Surrogate-model predictions

compound & theory & remark & result \\
\hline
Fm-3m GeTe(100) on P-3m1 CaMg2Sb2(0001) & surrogate r²SCAN+rVV10 & - & work of interfacial separation 0.7 J m-2 \\
Dy2O2Te(103) (I4/mmm) with a Si(110) (Fd-3m) overlayer & surrogate r²SCAN+rVV10 & - & work of interfacial separation 1.4 J m-2 \\
R-3c AlF3(01-12) on Fm-3m K2PtCl6(100) & surrogate r²SCAN+rVV10 & - & work of interfacial separation 0.2 J m-2 \\
Pd(111) deposited on C(001) (diamond structure) & surrogate r²SCAN+rVV10 & this method failed its lab check & work of separation (WoS) 3.8 J m-2 \\
Ni3S2(21-31) (R32) with a Nb3B2(110) (P4/mbm) overlayer & surrogate r²SCAN+rVV10 & - & work of interfacial separation 3.7 J m-2 \\
Pm-3n Mo3Ga(111) on P4/mmm CuAu(110) & surrogate r²SCAN+rVV10 & - & work of interfacial separation 3.6 J m-2 \\
P63/mmc V2AlC(0001) on P6/mmm YSi2(10-11) & surrogate r²SCAN+rVV10 & - & work of interfacial separation 3.7 J m-2 \\
Re(0001) deposited on Sn-terminated Zr2SnC(0001) (211 MAX type) & surrogate r²SCAN+rVV10 & this method has passed no lab check, and failed one on pairs that react & work of separation (WoS) 3.5 J m-2 \\
MgSiAs2(110) (I-42d) with a Co2MnSi(110) (Fm-3m) overlayer & surrogate r²SCAN+rVV10 & this method failed a lab check: work of separation & work of interfacial separation 2 J m-2 \\
Au(110) (Fm-3m) with a Ta(100) (Im-3m) overlayer & surrogate r²SCAN+rVV10 & - & work of interfacial separation 4.4 J m-2 \\
V3Sn(110) (Pm-3n) with a VB2(10-11) (P6/mmm) overlayer & surrogate r²SCAN+rVV10 & - & work of interfacial separation 5.3 J m-2 \\
BiAlO3(11-20) (R3c) with a ThO2(110) (Fm-3m) overlayer & surrogate r²SCAN+rVV10 & - & work of interfacial separation 1.6 J m-2 \\